A fitted model's guesses for materials that may not exist (not simulated directly).

ML-r²SCAN+rVV10 with HSE06 band edges gives RhTe2/1L-HfSe2 (remark: this method failed a lab check) an n-type barrier height of 0.33 eV.
ML-r²SCAN with HSE06's shift gives amorphous Sn62Si25W13 oxide (remark: a learned potential made the glass; this method failed a lab check) a predicted band gap energy by the Tauc method of 3.50 eV.